All values below are estimates from a machine-learned model of what the named method would give, not calculations or measurements. Some random noise has been added.

Within ML-estimated HSE06, the neutral-pair binding energy for the first-neighbour pair formed by substitutional P on the La site and the F interstitial in hexagonal La2O3 comes to 3.8 eV.
When a defect pair in β-Si3N4 with the Br-on-N substitution next to a single Nb interstitial is treated with ML-estimated HSE06, the neutral-pair binding energy (positive when the pair is more stable than its separate neutral parts) is -0.7 eV.
For reference, the ML-estimated HSE06 complex binding energy (sum of the two neutral formation energies minus that of the neutral pair) for a single Al interstitial directly beside one P atom in place of a host C atom in diamond is 1.4 eV.
System: the Ti_i defect and an extra Nb atom between lattice sites in adjacent positions in the 4H-SiC lattice; functional: ML-estimated HSE06; neutral-pair binding energy: 2.5 eV.
ML-estimated HSE06 pairwise binding energy for an extra Ta atom between lattice sites captured by an empty O lattice site in SrTiO3 (remark: all defects neutral): about 0.8 eV.
Using ML-estimated HSE06, we find that the pair binding energy (energy of the isolated neutral defects minus that of the neutral pair) for one P atom in place of a host W atom and Ru at an interstitial site on neighbouring sites in bulk 2H-WSe2 is 3.8 eV.
The short answer is that the ML-estimated HSE06 pair binding energy (neutral charge states, negative if unbound) for Fe at an interstitial site in the first coordination shell of Nb on the Ga sublattice in zinc-blende GaAs is 1.4 eV.
For the pair stabilization energy (energy saved by combining two neutral defects into a neutral complex) for an interstitial Ti atom next to C occupying one O site in rutile GeO2, the ML-estimated HSE06 value is 4.26 eV.
Within the ML-estimated HSE06 approximation, the neutral complex binding energy for a defect pair in bixbyite In2O3 with one Sc atom in place of a host In atom next to an empty In lattice site takes the value -0.1 eV.
Entry for the nearest-neighbour pair of one N atom in an interstitial position and the Bi_Sn substitutional defect in SnO2: ML-estimated HSE06 complex binding energy (sum of the two neutral formation energies minus that of the neutral pair) = about 1.6 eV.
Turning to a pair of adjacent defects in bulk 2H-MoS2 comprising an interstitial Sc atom and one Li atom in an interstitial position, the ML-estimated HSE06 neutral-state binding energy amounts to 1.07 eV.
For anatase TiO2 containing an interstitial Ag atom and Co on the Ti sublattice as nearest neighbours (remark: all defects neutral), ML-estimated HSE06 gives the binding energy as 2.95 eV.
System: an extra H atom on the monolayer adjacent to one H atom adsorbed on the sheet in monolayer WS2; functional: ML-estimated HSE06; neutral binding energy (referenced to the two isolated neutral defects, positive if pairing is favoured): 2.5 eV.
In this work, the neutral complex binding energy for a defect pair in CdTe (F-43m) with one O atom in an interstitial position next to one Bi atom in place of a host Cd atom at the ML-estimated HSE06 level is 1.95 eV.
